Estimates, from a fitted model

# ML-estimated stiffness coefficient C44 [GPa]; ML-estimated highest phonon frequency [cm-1]; ML-estimated melting temperature [K]
Zr2AuAl4Ge2 = 65 361 1500
Zr0.8Ce0.2O2 = 70 731 2300
Pd0.8Al0.2 = 77 268 1600
Fe0.06Ni0.94 = 130 298 1600
La12Sm3Y24Al4Pt = 24 198 1200
CoRbO2 = 29 698 1400
CsPdF3 = 19 412 1100
RuPb3O4 = 21 609 1200
Cs8As2Se (No. 109) = 5.7 143 820
HCoRh = 80 642 1200
AlS = 10 478 1400
Hg0.31Cd0.69Se = 13 197 1300
RuV2 = 120 319 2100
TaTiV = 39 293 1900
CuO3 (No. 88) = 19 942 570
S3As7 = 12 366 620
Ta0.0008Nb0.0792Al0.88Ni3.04 = 130 336 1500
Sc3Sn = 39 247 1900
MnGaAu2 = 52 152 1100
Mg0.9Mn0.1O2H2 = 24 3958 940
LaPt0.1Rh1.9 = 52 235 1700
VFeNi6 = 130 293 1500
Zr0.98Hf0.02 = 34 161 2000
Rb2NaSbCl6 = 8 279 740